Machine-learning estimates, not calculations

a Pa-3 CuS2(110)/Pbam Ru5Si3(110) junction was studied in ML-r²SCAN+rVV10, where its work of separation equals 2.89 J/m2.

Co(0001) on TaN(10−11) (ε-TaN structure) was studied in ML-r²SCAN+rVV10 (remark: this method has passed no lab check, and failed one on pairs that react), where its work of separation equals 3.46 J/m2.

Within ML-r²SCAN+rVV10, a P-3m1 Ag2F(01-11)/P6/mmm MgB2(10-11) junction is found to have a work of separation of 2.26 J/m2.

Within ML-r²SCAN+rVV10, a P63/mmc Be(0001)/Pnma LaInO3(001) junction (remark: this method failed a lab check: work of separation) is found to have a work of separation of 2.13 J/m2.

Within ML-r²SCAN+rVV10, Pm-3m TbHg(100) on I4/mcm Nb5Si3(110) is found to have a work of separation of 3.13 J/m2.

Within ML-r²SCAN+rVV10, a Pnma Cs2S(101)/P-31m SrSb2O6(10-11) junction is found to have a work of separation of 0.47 J/m2.

a P6/mmm YB2(10-10)/Pbam Y4C5(110) junction was studied in ML-r²SCAN+rVV10, where its work of separation equals 3.58 J/m2.

a Pm-3m LaSn3(111)/I4/mmm Y2BiO2(101) junction was studied in ML-r²SCAN+rVV10, where its work of separation equals 0.92 J/m2.